A fitted model's guesses for possibly hypothetical materials:

Within ML-r2SCAN, HfPb2 (#180) is found to have an absorption of a small sphere in water (400 to 700 nm) of 11.6 μm²/μm³.